Estimated by a model fitted to DFT

monoclinic zirconium(IV) oxide (P2_1/c, #14), (O_i + Y_Zr) complex by estimated DFT-HSE06 => binding energy of the complex for neutral defects (isolated defects minus complex) 1.01 eV
diamond cubic Si (Fd-3m), P on Si's site next to interstitial H by ML-DFT-HSE06 => binding energy of the complex for P_Si (q = +1) + H_i (q = +1) → (P_Si–H_i) (q = +2) (isolated defects minus complex) -0.48 eV
wurtzite gallium mononitride (P6_3mc, #186), (Cl_N + Be_Ga) complex by ML-estimated DFT-HSE06 => binding energy of the complex for Be_Ga (q = -1) + Cl_N (q = +2) → (Be_Ga–Cl_N) (q = +1) (isolated defects minus complex) 1.99 eV
HfO2 (P21/c), N migration by the interstitial mechanism, monoclinic, charge +3 by estimated DFT-HSE06 => migration barrier 1.94 eV
4H-carborundum, (Li_i + I_C) complex by estimated DFT-HSE06 => binding energy of the complex for neutral defects (isolated defects minus complex) 1.63 eV
quartz (silicon(IV) oxide) (P3_221, #154), (Ga_Si + Fe_Si) complex by ML-predicted DFT-HSE06 => binding energy of the complex for Fe_Si (q = 0) + Ga_Si (q = 0) → (Fe_Si–Ga_Si) (q = 0) (isolated defects minus complex) 1.02 eV
theta-Al2O3 (C2/m), Cd on Al's site next to Y on Al's site by estimated DFT-HSE06 => binding energy of the complex for Cd_Al (q = -1) + Y_Al (q = 0) → (Cd_Al–Y_Al) (q = -1) (isolated defects minus complex) 0.05 eV
zinc monoxide (P6_3mc, #186), vacancy-assisted diffusion of substitutional germanium on zinc sites, wurtzite, q = 0 by ML-DFT-r2SCAN => migration barrier 1.62 eV